Machine-learning estimates, not calculations

| compound | method | remark | result |
|---|---|---|---|
| C2/m NbSb2(10-1) on top of P4_2/mnm TaO2(110) | surrogate r2SCAN+rVV10 | - | work of separation (WoS) 0.89 J/m² |
| Pnma NiSi(001) on top of Pm-3m SrMg(100) | surrogate r2SCAN+rVV10 | - | work of separation (WoS) 2.32 J/m² |
| P6_3/mmc Mg(0001) on top of Fd-3m PrPt2(110) | surrogate r2SCAN+rVV10 | - | work of separation (WoS) 2.52 J/m² |
| CoAl(110) coating on LaScO3(100) | surrogate r2SCAN+rVV10 | this method failed a lab check: a work of adhesion's change between two substrates | interfacial cleavage energy 1.45 J/m² |